Estimated by a model fitted to DFT

- rhombohedral MoB2 (10-14) grown on orthorhombic TaIrTe4 (001): surrogate r2SCAN+rVV10 ideal work of separation 0.89 J/m2
- Fd-3m LaRh2(100) on Pm-3m Fe4N(100): surrogate r2SCAN+rVV10 ideal work of separation 4.08 J/m2
- tetragonal SnO2 (110) grown on cubic ScF3 (110): surrogate r2SCAN+rVV10 ideal work of separation 1.47 J/m2
- hexagonal HfB2 (10-11) grown on tetragonal LaSF (001): surrogate r2SCAN+rVV10 (remark: this method failed a lab check: work of separation) ideal work of separation 1.42 J/m2
- hexagonal Cd (0001) grown on orthorhombic Pd7Se4 (100): surrogate r2SCAN+rVV10 ideal work of separation 1.99 J/m2
- Pd(001) on La2O3(0001) (A-type sesquioxide structure): surrogate r2SCAN+rVV10 (remark: this method failed a lab check: a work of adhesion's change between two substrates) ideal work of separation 1.33 J/m2
- cubic ZrW2 (110) grown on orthorhombic Y3Ge5 (010): surrogate r2SCAN+rVV10 ideal work of separation 3.41 J/m2
- hexagonal LiPd (0001) grown on hexagonal AlN (11-20): surrogate r2SCAN+rVV10 (remark: this method failed a lab check: work of separation) ideal work of separation 1.64 J/m2